{"compound": "TmWC2", "space_group": "Pnma", "system": "(201) surface", "method": "ML-r2SCAN", "WF [eV]": 3.6}